Machine-learning estimates for possibly hypothetical materials (not simulated directly).

KRb₂AlH₆ (I4/m)
functional: ML-HSE06
predicted energy gap: 3.8 eV

V2Ga5 on GaSb(110)
functional: ML-r2SCAN
γ_int: 1.1 J/m2

NiSi₃P₄ (102)/hexagonal CdSe (112̄0) interface
functional: ML-r²SCAN+rVV10
remark: this method failed a lab check
work of separation: 0.7 J/m2

RbPbLaBr₆(0001) (P3̄1c)
functional: ML-r²SCAN+rVV10
surface energy: 0.1 J/m2

Pb (110) contact to MoSSe monolayer (S side down)
functional: ML-r²SCAN+rVV10
unrelaxed interfacial cleavage energy: 0.5 J/m2

MgBeSi₂(2 0 1) (P4₂/nmc)
functional: ML-r2SCAN
surface energy: 0.8 J/m2

PbCl₂ (100)/Ca₂ZnN₂ (001), lattice match 2
functional: ML-r²SCAN+rVV10 with HSE06 band edges
Ev(film) - Ev(substrate): -3.6 eV

a-LiTeSeS (atomic ratio Li:Te:Se:S = 17:38:30:15)
functional: ML-r2SCAN
remark: a learned potential made the glass
low-frequency dielectric constant: 22

ZnS0.4375Se0.5625/ZnS0.6875Se0.3125 on Zn0.8125Cd0.1875Se(001)
functional: ML-HSE06 with spin–orbit coupling
remark: this method failed a lab check
Ev(first layer) - Ev(second layer): 0.1 eV

amorphous Fe48B16Co32Hf4
functional: ML-r2SCAN
remark: a learned potential made the glass; the modulus is about 15% above a fully relaxed glass's
Young's modulus of elasticity: 166 GPa

TiAl₃ (101)/monoclinic Ga₂O₃ (100) interface
functional: ML-r²SCAN+rVV10
remark: this method failed a lab check
work of separation: 1.5 J/m2

lanthanum in rhodium at 550 K
functional: ML-r2SCAN
free energy of solute segregation to grain boundaries: -1.8 eV

Nb₆MgIr (Pm3̄)
functional: ML-r2SCAN
E_f: -0.2 eV per atom

Ba21HfZr2In6P7 (Amm2)
functional: ML-r2SCAN
E_f: -0.8 eV per atom

K₂NiGeSe₄ (I4̄2m), substitutional aluminum impurity at the germanium site
functional: ML-r²SCAN+rVV10 with HSE06 band edges
remark: further charges may be stable
transition level ε(0/-1) measured from the VBM: 0.7 eV

YPd₃Ga₄ (R3̄m)
functional: ML-r2SCAN
ωp: 5.4 eV

UTc₃Ru₂ (P6/mmm)
functional: ML-r2SCAN
ωp: 4.0 eV

IrAsSe(2 0 1) (P2₁3)
functional: ML-r²SCAN+rVV10
surface energy: 2.0 J/m2

SrHfO₃/BaZr₀.₅Ti₀.₅O₃ heterojunction, strained to PrScO₃ (001)
functional: an ML model of a dielectric-dependent hybrid with spin–orbit coupling
remark: this method failed a lab check
Ev(first layer) - Ev(second layer): -0.4 eV

Y₁₁Pd₄Cd₉(1 0 0) (Cmmm)
functional: ML-r2SCAN
vacuum work function: 3.4 eV

a-Al–Zn–Ca–O (26.1 at.% Al, 13.9 at.% Zn, 3.5 at.% Ca and 56.5 at.% O)
functional: ML-r²SCAN+rVV10
remark: a learned potential made the glass
E_form: -2.8 eV per atom

a-Zr–Ga–O (30.2 at.% Zr, 3.7 at.% Ga and 66 at.% O)
functional: ML-r²SCAN with HSE06's shift
remark: a learned potential made the glass; this method failed a lab check
predicted Tauc gap: 5.1 eV

amorphous Sb11Ge4Te66Se19
functional: ML-r²SCAN+D3
remark: a learned potential made the glass
E_form: 0.0 eV per atom

BaZn2O3 (Immm), Sc on Ba's site, in the growth that favours it most
functional: ML-r²SCAN with HSE06 band edges
remark: further charges may be stable
formation energy with the Fermi level at midgap: 1.6 eV

germanium dioxide(2 0 1) (P4₁2₁2)
functional: ML-r2SCAN
surface energy: 1.2 J/m2

CaZnPd (P6̄2m)
functional: ML-r2SCAN
ωp: 4.6 eV

Rb4TaSn2O8 (Pmc21)
functional: ML-r2SCAN
static dielectric constant ε0: 11

YIn₂BS₆ (P2₁/m), boron-on-indium antisite defect
functional: ML-r²SCAN+rVV10 with HSE06 band edges
remark: further charges may be stable
transition level ε(0/-1) measured from the VBM: 2.4 eV

AlAsP (P content 12.5%)/AlAs heterojunction, strained to GaSb (001)
functional: ML-HSE06 with spin–orbit coupling
remark: this method failed a lab check
Ec(second layer) - Ec(first layer): 0.1 eV

a-Si–Ti–Sr–O (14.2 at.% Si, 12.8 at.% Ti, 9.5 at.% Sr and 63.5 at.% O)
functional: ML-r2SCAN
remark: a learned potential made the glass
low-frequency dielectric constant: 12

C₄H₇N₃O₃ (P2₁/m)
functional: ML-r²SCAN+U
remark: without LO-TO splitting
top zone-centre optical mode: 3440 cm-1

Sb₂Br₅F₅ (Pm)
functional: ML-HSE06
predicted energy gap: 2.5 eV